Within ML-r2SCAN meta-GGA, tetragonal AuZnFe$_6$ (I4/mmm, tetragonal) is found to have a Young's modulus of 134 GPa.
Within ML-r2SCAN meta-GGA, monoclinic Mn$_3$V$_2$O$_3$Os$_4$ (C2/m, monoclinic) is found to have a Young's modulus of 260 GPa.
Within ML-r2SCAN meta-GGA, hexagonal Ni$_8$NdSrB$_2$ (P6/mmm, hexagonal) is found to have a Young's modulus of 188 GPa.
CaCsBr3 (Cmcm) was studied in ML-r²SCAN+rVV10, where its Young's modulus equals 26 GPa.
Within ML-r2SCAN meta-GGA, monoclinic Al$_4$AuRh$_2$ (C2/m, monoclinic) is found to have a Young's modulus of 167 GPa.
monoclinic NiAgS$_3$ (C2/c, monoclinic) was studied in ML-r2SCAN meta-GGA, where its Young's modulus equals 49 GPa.
Within ML-r²SCAN+U, monoclinic MoFeH$_2$ (P2/c, monoclinic) is found to have a Young's modulus of 199 GPa.
Within ML-r2SCAN meta-GGA, hexagonal Ce$_4$KN$_5$ (P-6m2, hexagonal) is found to have a Young's modulus of 116 GPa.
Y3PtAg3 (C2/m) was studied in ML-r2SCAN meta-GGA, where its Young's modulus equals 58 GPa.
Within ML-r2SCAN meta-GGA, monoclinic Ni$_{12}$Co$_{18}$Sr$_{10}$As$_3$C$_2$ (C2/m, monoclinic) is found to have a Young's modulus of 87 GPa.
Within ML-r2SCAN meta-GGA, Y2MgNi2 (Cmmm) is found to have a Young's modulus of 74 GPa.
SmCu2B2 (I4/mmm) was studied in ML-r2SCAN meta-GGA, where its Young's modulus equals 226 GPa.